Predictions of a model fitted to DFT

We ran ML-r²SCAN on Fe₃Sc₂Cs₆Se₉ (space group P1̄, #2) and found that its hole mass is 28.1 m_0.
We ran ML-r²SCAN+rVV10 on Na3Sb2Br6Cl3 (space group P-3m1) and found that its hole mass is 1.24 m_0.
When Mg₃Cs₅H₁₁ (space group Pnma, #62) is calculated with ML-r²SCAN, the hole mass is 2.56 m_0.
We ran ML-r²SCAN+rVV10 on AuTl₂KO₂ (space group Pnnm, #58) and found that its hole mass is 1.06 m_0.
We ran ML-r²SCAN on RbAs₂F₇ (space group P1, #1) and found that its hole mass is 8.8 m_0.
We ran ML-r²SCAN on TaBa₅N₅ (space group Pbcm, #57) and found that its hole mass is 4.0 m_0.
We ran ML-r²SCAN+U on TaMnO₄ (space group Cmmm, #65) and found that its hole mass is 1.76 m_0.
When LaSeO₄F (space group C2/m, #12) is calculated with ML-r²SCAN, the hole mass is 7.3 m_0.
We ran ML-r²SCAN on Ga₂ZnGe₂O₈ (space group C2, #5) and found that its hole mass is 4.8 m_0.
We ran ML-r²SCAN on Ti₄Bi₄BaO₁₅ (space group Cm, #8) and found that its hole mass is 3.08 m_0.
When Tl₂MgSe₄ (space group C2/c, #15) is calculated with ML-r²SCAN, the hole mass is 0.98 m_0.
When CdGaSbS (space group P2) is calculated with ML-r²SCAN+rVV10, the hole mass is 0.33 m_0.